Estimated by a model fitted to DFT

[ML-predicted HSE06] monoclinic HfO2 (P21/c), complex formed by an interstitial beryllium atom and the oxygen self-interstitial: binding energy (energy released on pairing) for neutral defects = 5.38 eV